| Formula | Symmetry | Case | Method | Remark | Result |
|---|---|---|---|---|---|
| TiAg3Te8 | R-3m | - | ML-r²SCAN+rVV10 | - | estimated energy gap 0.00 eV |
| ScNaRb2Sb2 | Ibam | (010)-oriented surface | ML-r²SCAN+rVV10 | - | ionisation energy 2.24 eV |
| HfLuBa2HO5 | Pmc21 | V_Ba center, growth conditions giving the lowest defect formation energy | ML-r²SCAN with HSE06 band edges | further charges may be stable | ΔHf (EF = E_VBM + Eg/2) 0.37 eV |
| LiCl·2H2O | P21/c | - | ML-r²SCAN | - | shear modulus 8.4 GPa |